Predictions of a model fitted to DFT for possibly hypothetical materials.

Formula  Theory  Remark  Result
TlAlF4(001) (P4/mmm)/Gd2Ti2O7(100) (Fd-3m) heterojunction  ML-r2SCAN+rVV10 with HSE06 band edges  4f levels left out  ΔEv (TlAlF4 relative to Gd2Ti2O7) -0.14 eV
ZnSnO3(11-20) (R3c)/PrN(100) (Fm-3m) heterojunction, fit 2  ML-r2SCAN+rVV10 with HSE06 band edges  4f levels left out  ΔEv (ZnSnO3 relative to PrN) -2.70 eV
KZnF3(110) (Pm-3m)/Si(111) (Fd-3m) heterojunction, fit 3  ML-r2SCAN+rVV10 with HSE06 band edges  -  ΔEv (KZnF3 relative to Si) -4.21 eV
Rb3AuO(110) (Pm-3m)/Ag3PS4(100) (Pmn2_1) heterojunction  ML-r2SCAN+rVV10 with HSE06 band edges  -  ΔEv (Rb3AuO relative to Ag3PS4) 1.49 eV
Te(10-10) (P3_121)/CuCrO2(1-102) (R-3m) heterojunction  ML-r2SCAN+rVV10 with HSE06 band edges  -  ΔEv (Te relative to CuCrO2) 1.00 eV
CaH2(100) (Pnma)/AlAs(110) (F-43m) heterojunction  ML-r2SCAN+rVV10 with HSE06 band edges  -  ΔEv (CaH2 relative to AlAs) -1.56 eV
CuBSe2(101) (I-42d)/FeF2(110) (P4_2/mnm) heterojunction  ML-r2SCAN+rVV10 with HSE06 band edges  -  ΔEv (CuBSe2 relative to FeF2) 0.86 eV
GeTe(100) (Fm-3m)/CuInS2(101) (I-42d) heterojunction  ML-r2SCAN+rVV10 with HSE06 band edges  -  ΔEv (GeTe relative to CuInS2) 0.94 eV
K2Se(110) (Fm-3m)/CdTe(111)B (F-43m) heterojunction  ML-r2SCAN+rVV10 with HSE06 band edges  -  ΔEv (K2Se relative to CdTe) -0.56 eV
CaMg2Sb2(0001) (P-3m1)/GaP(111)B (F-43m) heterojunction  ML-r2SCAN+rVV10 with HSE06 band edges  -  ΔEv (CaMg2Sb2 relative to GaP) 0.26 eV
ThSiO4(110) (I4_1/amd)/ZnWO4(010) (P2/c) heterojunction  ML-r2SCAN+rVV10 with HSE06 band edges  -  ΔEv (ThSiO4 relative to ZnWO4) -0.24 eV
AlGa3N4(010) (Cm) [wurtzite (11-20)]/Ca4P2O(001) (I4/mmm) heterojunction  ML-r2SCAN+rVV10 with HSE06 band edges  -  ΔEv (AlGa3N4 relative to Ca4P2O) -1.46 eV
Ag2ZnSiS4(010) (Pc)/CsICl2(01-12) (R-3m) heterojunction  ML-r2SCAN+rVV10 with HSE06 band edges  -  ΔEv (Ag2ZnSiS4 relative to CsICl2) 0.75 eV
HfO2(001) (Pbca)/HfO2(110) (Pca2_1) heterojunction  ML-r2SCAN+rVV10 with HSE06 band edges  -  ΔEv (film relative to the substrate) -0.28 eV
MoSe2(0001) (P6_3/mmc)/NdRhO3(100) (Pnma) heterojunction  ML-r2SCAN+rVV10 with HSE06 band edges  4f levels left out  ΔEv (MoSe2 relative to NdRhO3) 0.26 eV
SnS2(0001) (P-3m1)/InPS4(100) (I-4) heterojunction  ML-r2SCAN+rVV10 with HSE06 band edges  -  ΔEv (SnS2 relative to InPS4) 0.12 eV
Sr3P2O8(0001) (R-3m)/As2S3(010) (P2_1/c) heterojunction  ML-r2SCAN+rVV10 with HSE06 band edges  -  ΔEv (Sr3P2O8 relative to As2S3) 0.36 eV
KZnF3(110) (Pm-3m)/CuInO2(11-20) (R-3m) heterojunction  ML-r2SCAN+rVV10 with HSE06 band edges  -  ΔEv (KZnF3 relative to CuInO2) -3.26 eV
Fm-3m NaF(100) on P21/c La2SiO5(010)  ML-r2SCAN+rVV10 with HSE06 band edges  -  ΔEv (NaF relative to La2SiO5) -2.44 eV
I41/a CaMoO4(001) on P-4m2 Si3Ge(112) [diamond structure (110)]  ML-r2SCAN+rVV10 with HSE06 band edges  -  ΔEv (CaMoO4 relative to Si3Ge) -4.19 eV
SrTe(100) (Fm-3m)/SiO2(10-10) (P3_221) heterojunction, fit 2  ML-r2SCAN+rVV10 with HSE06 band edges  -  ΔEv (SrTe relative to SiO2) 3.71 eV
ZnAl2O4(100) (Fd-3m)/La2Sn2O7(100) (Fd-3m) heterojunction  ML-r2SCAN+rVV10 with HSE06 band edges  -  ΔEv (ZnAl2O4 relative to La2Sn2O7) -0.36 eV
TiO2(100) (P4_2/mnm)/RbSmSe2(11-20) (R-3m) heterojunction  ML-r2SCAN+rVV10 with HSE06 band edges  4f levels left out  ΔEv (TiO2 relative to RbSmSe2) -2.18 eV
F-43m SiC(100) on P4/mmm K2PdCl4(001)  ML-r2SCAN+rVV10 with HSE06 band edges  -  ΔEv (SiC relative to K2PdCl4) -0.08 eV